Values estimated by a neural network (not simulated directly)

[ML-r²SCAN+U shifted to the HSE06 gap] Mn2P5O16 (P4/mbm): no(589 nm) = 1.8
[ML-r²SCAN+U+rVV10] cadmium manganese bromide (CdMn3Br8) (R-3m): energy of the next same-spin conduction band above the lowest conduction band = 0.3 eV
[ML-r²SCAN+rVV10] C20H24GaN2O4 (P-1): B/G ratio = 2.4
[ML-r²SCAN+rVV10] AuSn2Se (Cmc21): DOS at EF with SOC = 0.27 per eV per atom